crystal	functional	remark	n-type barrier height [eV]
In$_{2}$O$_{3}$(110) with a SrPd$_{2}$(111) overlayer	ML-r2SCAN+rVV10 with HSE06 band edges	this method failed a lab check	-0.31